{"formula": "Al3Co6Ge4Mo2S26", "sg": "R-3m", "xc": "ML-r²SCAN+rVV10", "estimated band gap [eV]": 0.00}
{"formula": "W (wolfram)", "sg": "Im-3m", "case": "Si at infinite dilution", "xc": "ML-DFT (r2SCAN)", "heat of solution ΔH_sol from the pure element [eV]": 0.53}